Calculated results with some random noise added

Compound & Case & Method & Association energy ((H$_\text{i}$–O$_\text{i}$)$^{-1}$ formed from H$_\text{i}^{+1}$ + O$_\text{i}^{-2}$, > 0 is attractive) [eV] \\
\hline
monoclinic hafnium(IV) oxide & complex formed by H in an interstitial position and the O self-interstitial & approximate HSE06 & 1.08 \\